{"formula": "GaGe3Bi4Rh4", "sg": "P4/nmm", "xc": "ML-r2SCAN+rVV10", "imaginary part of the relative permittivity at 633 nm": 24.7}
{"formula": "MgZr2Ni6", "sg": "C2/m", "xc": "ML-DFT-r2SCAN", "imaginary part of the relative permittivity at 633 nm": 22.0}
{"formula": "Sr2CuSiGe2", "sg": "P-6m2", "xc": "ML-DFT-r2SCAN", "imaginary part of the relative permittivity at 633 nm": 14.6}
{"formula": "Mn3Rh12Ir", "sg": "P4/mmm", "xc": "ML-DFT-r2SCAN", "imaginary part of the relative permittivity at 633 nm": 32.3}